Surrogate-model predictions for materials that may not exist

formula	space group	case	method	remark	result
amorphous SiO2/HfO2 with an oxide layer of 50% Be and 50% Ti, at 10.9×10¹⁴ cations/cm²	-	-	ML-r2SCAN	a learned potential made the glass; this method failed a lab check; the HfO2 is largely crystalline	ΔV_T 0.030 V
SbZn	P2_1/c, monoclinic	-	ML-r²SCAN+rVV10	-	formation energy -0.05 eV atom⁻¹
NSbYZr2	P-3m1, trigonal	(01-13) surface	ML-r2SCAN	-	work function 3.35 eV
BiCd2O6V	Cmc2_1, orthorhombic	(1 0 0) surface	ML-r2SCAN	-	ionisation energy 6.71 eV